These calculated values have been blurred a little, so none is exact

- monoclinic HfO2, nearest-neighbour pair of a vacant O site and In on the Hf sublattice: approximate HSE06 ε(-2/-3) − E_V 5.31 eV